ML-DFT (r2SCAN) predicts that Co10 Cu1 In1 Li2 Pd6 (No. 166) has a modulus of rigidity (G) of 57 GPa.
ML-r2SCAN+rVV10 predicts that a Ga3 Ru4 Ta1(001) slab (No. 139) has a surface energy of 2.8 J/m^2.
ML-r2SCAN with HSE06 band edges predicts that H_i in Ca3 N3 Ti1 (No. 63) (remark: further charges may be stable) has a charge-state transition level (+1/0) referenced to the VBM of 0.8 eV.
ML-r2SCAN+rVV10 gives a Bi1 Hf1 Rb1 S4(10-2) slab (No. 14) (from the bulk band edges) a valence band maximum below the vacuum level of 5.2 eV.